These calculated values have been blurred a little, so none is exact

With approximate HSE, we obtain for the Mg_Zn–Zn_Ga complex in InGaZnO₄ (P2/m, #10) (alloy in an ordered configuration) a pairing energy (Mg_Zn× + Zn_Ga× ⇌ (Mg_Zn–Zn_Ga)×, energy released on pairing) of -0.09 eV.
Calculations on the Ca_Zr–Sc_Zr complex in monoclinic ZrO₂ (P2₁/c, #14) with approximate HSE (remark: the host may rearrange around Ca_Zr–Sc_Zr(-1); the host may rearrange around Ca_Zr(0)) yield a pairing energy (Ca_Zr× + Sc_Zr′ ⇌ (Ca_Zr–Sc_Zr)′, energy released on pairing) of 0.37 eV.
With approximate HSE, we obtain for the Vac_Ca–Vac_F complex in CaF₂ (Fm-3m, #225) (remark: the host may rearrange around v_Ca–v_F(+1); the host may rearrange around v_Ca(0)) a pairing energy (Vac_Ca× + Vac_F• ⇌ (Vac_Ca–Vac_F)•, energy released on pairing) of 0.66 eV.
Calculations on the Be_Ga–Zn_Ga complex in wurtzite GaN with approximate HSE yield a pairing energy (EF at midgap, energy released on pairing) of -0.89 eV.
Calculations on the Ge_Al–Hᵢ complex in α-Al₂O₃ with approximate HSE yield a pairing energy (EF at midgap, energy released on pairing) of -0.3 eV.
With approximate HSE, we obtain for the Al_Hf–Hᵢ complex in polar orthorhombic HfO₂ (Pca2₁, #29) a pairing energy (neutral defects, energy released on pairing) of 5.86 eV.
Calculations on Ge on Ga's site next to S on O's site in β-Ga2O3 (C2/m) with approximate HSE yield a pairing energy (EF at the CBM, energy released on pairing) of -0.19 eV.
Calculations on the Sb_Si–Sb_Si complex in zinc blende Si₀.₅Ge₀.₅ (alloy in an ordered configuration) with approximate HSE yield a pairing energy (Sb_Si• + Sb_Si• ⇌ (Sb_Si–Sb_Si)••, energy released on pairing) of -0.17 eV.
Calculations on N on Si's site next to Sn on Si's site in diamond cubic Si (Fd-3m) with approximate HSE yield a pairing energy (EF at the VBM, energy released on pairing) of 0.41 eV.
With approximate HSE, we obtain for the Be_B–C_N complex in h-BN a pairing energy (EF at midgap, energy released on pairing) of -1.17 eV.
With approximate HSE, we obtain for the Al_Si–N_O complex in HfSiO₄ (I4₁/amd, #141) a pairing energy (Al_Si′ + N_O•••• ⇌ (Al_Si–N_O)•••, energy released on pairing) of 4.1 eV.
With approximate HSE, we obtain for the Zn_Ga–Zn_Ga complex in zinc blende GaSb a pairing energy (neutral defects, energy released on pairing) of -0.1 eV.
Calculations on the Ga_Al–Y_Al complex in 2H-AlN with approximate HSE yield a pairing energy (Ga_Al× + Y_Al× ⇌ (Ga_Al–Y_Al)×, energy released on pairing) of -0.01 eV.
With approximate HSE, we obtain for Al on Mg's site next to Ti on Mg's site in MgO (Fm-3m) a pairing energy (EF at the VBM, energy released on pairing) of -0.93 eV.
Calculations on the Mg_In–N_O complex in bixbyite In₂O₃ with approximate HSE yield a pairing energy (Mg_In′ + N_O•• ⇌ (Mg_In–N_O)•, energy released on pairing) of 1.97 eV.
Calculations on the C_S–Cl_S complex in molybdenite (MoS₂) (P6₃/mmc, #194) with approximate HSE yield a pairing energy (C_S′ + Cl_S× ⇌ (C_S–Cl_S)′, energy released on pairing) of 0.52 eV.